Neural-network predictions for real and hypothetical materials:

formula & symmetry & case & method & remark & result \\
\hline
Al$_{2}$ZrO$_{5}$ & C2/c & aluminum vacancy, in the growth environment that most promotes this defect & ML-r²SCAN with HSE06 band edges & further charges may be stable & formation energy with Fermi level in mid gap 1.7 eV \\
Cu4HoIn & R-3c & - & ML-r²SCAN & - & bulk modulus 117 GPa \\